Machine-learning estimates, not calculations

Crystal & Functional & Remark & Work of separation [J/m2] \\
\hline
P63/mmc NiSb(10-11) on I4/mcm Cr5B3(112) & ML-estimated r2SCAN+rVV10 & - & 3.71 \\
SrO2 (001) (I4/mmm)/AgCuS (010) (Cmcm) interface & ML-estimated r2SCAN+rVV10 & - & 0.27 \\
Pd (111) (Fm-3m)/YGe (111) (Cmcm) interface & ML-estimated r2SCAN+rVV10 & - & 3.53 \\
P4/mmm FePt(001) on R-3c PrAlO3(01-12) & ML-estimated r2SCAN+rVV10 & this method failed a lab check: work of separation & 2.11 \\
P-421m BaS3(100) on I41/a SrMoO4(101) & ML-estimated r2SCAN+rVV10 & - & 0.54 \\
Fm-3m Ag(111) on I4/mcm CoSn2(100) & ML-estimated r2SCAN+rVV10 & - & 1.57 \\
Pna21 CdP2(100) on Pnna SnWO4(010) & ML-estimated r2SCAN+rVV10 & - & 0.68 \\
P63/mmc Hf2S(10-12) on Cmcm Ca3VN3(001) & ML-estimated r2SCAN+rVV10 & this method failed a lab check: work of separation & 2.45 \\
TaP (103) (I41md)/SrZnF4 (112) (I41/a) interface & ML-estimated r2SCAN+rVV10 & this method failed a lab check: work of separation & 0.82 \\
I4/m Ti4O5(100) on Pnma Fe3C(110) & ML-estimated r2SCAN+rVV10 & - & 2.93 \\
P63/mmc Co(0001) on Fm-3m HoS(100) & ML-estimated r2SCAN+rVV10 & - & 1.99 \\
Pt(111) on Al-ended Ta2AlC(0001) (211 MAX structure) & ML-estimated r2SCAN+rVV10 & this method has passed no lab check, and failed one on pairs that react & 5.08 \\
SmRh (100) (Pm-3m)/Cu3NbS4 (100) (P-43m) interface & ML-estimated r2SCAN+rVV10 & this method failed a lab check: work of separation & 2.23 \\
LaCd (100) (Pm-3m)/HfSi (001) (Pnma) interface & ML-estimated r2SCAN+rVV10 & - & 2.24 \\
Cmcm Hf3AlN(001) on Fm-3m TiN(100) & ML-estimated r2SCAN+rVV10 & - & 2.17 \\
Fm-3m ZrN(100) on Fm-3m LaSe(100) & ML-estimated r2SCAN+rVV10 & - & 0.92 \\
HfSi2 (010) (Cmcm)/MoO2 (001) (P42/mnm) interface & ML-estimated r2SCAN+rVV10 & - & 3.82 \\
V (110) (Im-3m)/KErS2 (0001) (R-3m) interface & ML-estimated r2SCAN+rVV10 & this method failed a lab check: work of separation & 0.36 \\
Fm-3m CoSi2(111) on R-3m RbTbS2(10-14) & ML-estimated r2SCAN+rVV10 & this method failed a lab check: work of separation & 0.78 \\
Pd2Si (11-21) (P-62m)/Co2B (110) (I4/mcm) interface & ML-estimated r2SCAN+rVV10 & - & 4.04 \\
TaSb2 (20-1) (C2/m)/PrMg2 (110) (Fd-3m) interface & ML-estimated r2SCAN+rVV10 & - & 2.1 \\
ScPtSb (110) (F-43m)/La2TiO5 (001) (Pnma) interface & ML-estimated r2SCAN+rVV10 & - & 1.48 \\
MoP (10-11) (P-6m2)/CuSe2 (010) (Pnnm) interface & ML-estimated r2SCAN+rVV10 & - & 1.93 \\
MgSiN2 (100) (Pna21)/Ag3AsS4 (110) (Pmn21) interface & ML-estimated r2SCAN+rVV10 & - & 0.98 \\
P63/mmc Sr(0001) on Fm-3m BaF2(110) & ML-estimated r2SCAN+rVV10 & this method failed a lab check: work of separation & 0.4 \\
Be (0001) (P63/mmc)/GeO2 (10-10) (P3121) interface & ML-estimated r2SCAN+rVV10 & this method failed a lab check: work of separation & 2.63 \\
In (110) (I4/mmm)/Nb4N5 (100) (I4/m) interface & ML-estimated r2SCAN+rVV10 & - & 1.35 \\
Ir3Si4 (100) (Pnma)/SrMg2Bi2 (10-11) (P-3m1) interface & ML-estimated r2SCAN+rVV10 & this method failed a lab check: work of separation & 1.21 \\
Pm-3n V3Si(110) on Fm-3m Li2Te(110) & ML-estimated r2SCAN+rVV10 & this method failed a lab check: work of separation & 1.37 \\
MgPd (111) (Pm-3m)/ZnS (0001)A (P63mc) [4H polytype] interface & ML-estimated r2SCAN+rVV10 & this method failed a lab check: work of separation & 1.59 \\
TiGe2 (001) (Fddd)/ZnO (0001)B (P63mc) interface & ML-estimated r2SCAN+rVV10 & this method failed a lab check: work of separation & 1.87 \\
Mn2Au (110) (I4/mmm)/SrHg (111) (Pm-3m) interface & ML-estimated r2SCAN+rVV10 & - & 1.6 \\